Surrogate-model predictions

## SiC, +4 state of Ru_int, 4H
ML-estimated r2SCAN results
activation energy for migration: 3.14 eV

## bulk 2H-WS2, Si(i) with charge +2
ML-r2SCAN results
activation energy for migration: 1.29 eV

## Al2O3, vacancy-assisted C on O sites (with V_O) in the +2 charge state, corundum
estimated r2SCAN results
long-range migration barrier: 2.4 eV

## monoclinic HfO2, Mn interstitial carrying total charge +1
ML-r2SCAN results
energy barrier for diffusion (excluding formation): 3.07 eV

## bixbyite Y2O3, As(i) in the +1 charge state
ML-estimated r2SCAN results
activation energy for migration: 1.02 eV

## ZnSe in F-43m, mobile interstitial In in charge state +3, zinc-blende
ML-r2SCAN results
long-range migration barrier: 1.17 eV

## Sc2O3 in Ia-3, Te on the O site paired with a O vacancy [0], bixbyite
ML-predicted HSE06 results
long-range migration barrier: 3.37 eV

## C, substitutional Zr on the C sublattice diffusing with a C vacancy [+1], diamond-cubic
surrogate HSE06 results
long-range migration barrier: 9.46 eV

## ZrO2 in P42/nmc, S migration by the interstitial mechanism, tetragonal, charge +2
ML-estimated r2SCAN results
long-range migration barrier: 1.43 eV

## cuprite Cu2O, Zr on interstitial sites carrying total charge 0
ML-predicted r2SCAN results
migration barrier: 0.6 eV

## LiTaO3 in R3c, mobile interstitial Fe, q = 0, rhombohedral
estimated HSE06 results
migration barrier: 0.87 eV

## TaC, P on Ta moving with a neighbouring V_Ta, rock-salt
surrogate r2SCAN results
migration barrier: 4.64 eV

## ZnS in F-43m, interstitially diffusing Hf, q = +4, zinc-blende
ML-predicted r2SCAN results
migration energy: 1.77 eV

## Si2N2O, Zn on interstitial sites, q = +1, orthorhombic
surrogate r2SCAN results
migration enthalpy: 0.51 eV

## GeO2, Mo interstitial in the +3 charge state, α-quartz
estimated r2SCAN results
long-range migration barrier: 1.03 eV

## HfZrO4, +5 state of Ta in interstitial configuration, ordered ferroelectric
ML-predicted r2SCAN results
long-range migration barrier: 2.37 eV

## InP in F-43m, nickel migration by the vacancy mechanism, zinc-blende, on In's site, paired with a vacancy of In, charge -2
estimated HSE06 results
diffusion barrier: 2.13 eV

## SnO2, interstitial C carrying total charge 0, rutile
ML-estimated HSE06 results
hopping barrier for long-range diffusion: 1.57 eV

## AlAs in F-43m, As-site P with an adjacent As vacancy in charge state +1, zinc-blende
surrogate r2SCAN results
migration barrier: 2.57 eV

## La2O3, Ag_int [+2], hexagonal
estimated HSE06 results
migration energy: 1.32 eV

## diamond-cubic silicon in Fd$\bar{3}$m, vacancy-mediated vanadium diffusion on the Si sublattice, singly positive
estimated HSE06 results
migration barrier: 1.63 eV

## GaSb, interstitial Ge atom carrying total charge 0, zinc-blende
estimated r2SCAN results
migration barrier: 0.63 eV

## SiO2 in P3221, H interstitial with charge -1, α-quartz
surrogate r2SCAN results
diffusion barrier: 0.83 eV

## BeO, P substituting Be and migrating via a Be vacancy, q = +1, wurtzite
estimated r2SCAN results
migration barrier: 3.01 eV